Estimates, from a fitted model

# ML-estimated formation enthalpy [eV atom⁻¹]; ML-estimated hardness [GPa]; ML-estimated bulk modulus B [GPa]; ML-estimated atomic volume [Å³]; ML-estimated Debye temperature θ_D [K]
K2H2SeO5 is -1.42 0.95 23.0 14.63 268
MgSrC2S6 is -0.86 1.79 36.4 20.6 282
Nd4Yb4N2O9 is -3.31 10.2 145 14.20 381
Sn6Ni11La3 is -0.48 5.1 111 17.36 279
Ag4Yb is -0.18 1.64 77 20.0 193
Li2S2 is -1.14 1.41 31.8 16.98 401
Ga3Cr7 is -0.09 5.3 146 12.85 500
DyIrO3 is -2.36 12.5 212 11.60 362
Pr1.4Bi0.6Ru2O6.94 is -2.07 10.2 168 12.53 416
In4Co is -0.06 2.48 67 22.3 226
FeW2Ge is -0.01 9.9 248 13.95 336
SnAs2O6 is -1.56 4.28 48.3 13.93 317
ZrEuI3Cl10 is -1.33 1.17 12.1 31.2 135
NiMg is -0.15 2.05 86 14.40 396
Sr2Ge3O8 is -2.48 8.5 134 12.55 481
FI is -0.87 1.11 11.7 25.2 138
Mg2As0.1P1.9O7 is -2.86 7.2 118 10.86 684
NdFe0.9Gd0.1O2.992 is -2.89 8.1 178 11.94 468
YbC is -0.40 5.7 98 15.95 273
GaBMo is -0.36 8.7 223 11.91 556
SmRbK2Cl6 is -2.42 0.53 16.1 33.3 178
ScB3N4 is -1.36 18.9 167 8.91 862
NaTe is -0.80 0.62 17.5 32.0 170
Ti6Ga5 is -0.46 7.2 124 16.16 417